Task: estimate the ML-r²SCAN+rVV10 shifted to the HSE06 gap result for BaCaCoSe3 in Cmcm, #63.
Answer: ideal PCE at 0.5 μm absorber thickness (direct transitions only) 10.1 %

Q: What does ML-r²SCAN+rVV10 shifted to the HSE06 gap give for NaGaSeO in I2_12_12_1, #24?
A: The ideal PCE at 0.5 μm absorber thickness (direct transitions only) is 1.1 %.

Task: estimate the ML-r²SCAN shifted to the HSE06 gap+SOC result for SbTeBr in P3m1, #156.
Answer: ideal PCE at 0.5 μm absorber thickness (direct transitions only) 23.1 %

Q: What does ML-r²SCAN+rVV10 shifted to the HSE06 gap give for C18H28Br4N4O10S2Ba in P-1, #2?
A: The ideal PCE at 0.5 μm absorber thickness (direct transitions only) is 0.0 %.

Q: What does ML-r²SCAN+rVV10 shifted to the HSE06 gap give for C11H14N4 in P-1, #2?
A: The ideal PCE at 0.5 μm absorber thickness (direct transitions only) is 0.2 %.

Q: What does ML-r²SCAN shifted to the HSE06 gap give for thallium tetrafluoroberyllate in Pnma, #62?
A: The ideal PCE at 0.5 μm absorber thickness (direct transitions only) is 0.0 %.

Q: What does ML-r²SCAN shifted to the HSE06 gap give for Cu2ZnGeO4 in P2/m, #10?
A: The ideal PCE at 0.5 μm absorber thickness (direct transitions only) is 3.2 %.

Task: estimate the ML-r²SCAN+rVV10 shifted to the HSE06 gap result for AlSeS in P1.
Answer: ideal PCE at 0.5 μm absorber thickness (direct transitions only) 11.3 %

Q: What does ML-r²SCAN shifted to the HSE06 gap give for Ca2MnO2Se2 in C2/m?
A: The ideal PCE at 0.5 μm absorber thickness (direct transitions only) is 22.0 %.

Q: What does ML-r²SCAN shifted to the HSE06 gap give for CsSbO3 in P-1?
A: The ideal PCE at 0.5 μm absorber thickness (direct transitions only) is 0.0 %.

Q: What does ML-r²SCAN+U shifted to the HSE06 gap give for Fe9(SO4)8 in P-1, #2?
A: The ideal PCE at 0.5 μm absorber thickness (direct transitions only) is 2.9 %.

Task: estimate the ML-r²SCAN+U+rVV10 shifted to the HSE06 gap result for HgF5 in Pnma, #62.
Answer: ideal PCE at 0.5 μm absorber thickness (direct transitions only) 15.3 %